Estimates, from a fitted model

For each compound: ML-estimated formation enthalpy [eV per atom]; ML-estimated volume per atom [Å³]
Cs2I6NaPu, -1.62, 46
Pd17Th2, -0.44, 16.2
CuPa, -0.08, 19.5
O5SU, -2.40, 14.9
Y2.98Th0.02Fe5O12, -2.59, 11.9
ThNi8, -0.24, 13.0
Cl6KPuTl2, -1.88, 31
Ni4Th5, -0.44, 23
ThC0.9801Si0.0099 (space group Fm-3m, No. 225), -0.63, 20
AmBrFeI3O10, -1.17, 16.4